Machine-learning estimates, not calculations

- P6$_{3}$/mmc Ti$_{3}$Al(0001) grown on C2/c SnNb$_{2}$O$_{6}$(100): surrogate r²SCAN+rVV10 (remark: this method failed a lab check: work of separation) work of separation 1.72 J/m²
- P6$_{3}$/mmc Sr(10-10) grown on P6$_{3}$/mmc NiSb(10-11): surrogate r²SCAN+rVV10 work of separation 1.99 J/m²